Estimates, from a fitted model

ML-estimated bulk modulus [GPa]
PSe2 (P21/c) is 15.0
Na3AuO3 is 46.9
H3NiRb is 28.1
HZn is 49.4
Be22Cl is 114
Al6Mn4O13 is 199
GeBrO is 17.3
Al2MnTe4 is 32.7